ML-r2SCAN+D3 gives amorphous Te63Se21Ge10Si6 (remark: a learned potential made the glass) a per-atom formation energy of 0.00 eV per atom.
ML-DFT (r2SCAN) predicts that amorphous Mg0.39Si0.35Ta0.21Ti0.05O0.86N0.57 (remark: a learned potential made the glass) has a per-atom formation energy of -2.16 eV per atom.
ML-DFT (r2SCAN) predicts that amorphous Si0.49Y0.26Ta0.25ON0.67 (remark: a learned potential made the glass) has a per-atom formation energy of -2.34 eV per atom.
ML-DFT (r2SCAN) predicts that amorphous SrO-SiO2-La2O3-Ta2O5 (molar ratio 61.2:21.2:9.4:8.2) (remark: a learned potential made the glass) has a per-atom formation energy of -3.24 eV per atom.
ML-DFT (r2SCAN) gives amorphous Y2O3-GeO2-SrO (molar ratio 42.9:44.3:12.9) (remark: a learned potential made the glass) a per-atom formation energy of -3.16 eV per atom.
ML-DFT (r2SCAN) gives amorphous Sc2O3-doped SiO2 (7 mol% Sc2O3) (remark: a learned potential made the glass) a per-atom formation energy of -2.99 eV per atom.
ML-r2SCAN+D3 gives amorphous Se61Si21As10Ga8 (remark: a learned potential made the glass) a per-atom formation energy of -0.34 eV per atom.
ML-r2SCAN+D3 predicts that amorphous Te64Ge19As17 (remark: a learned potential made the glass) has a per-atom formation energy of 0.09 eV per atom.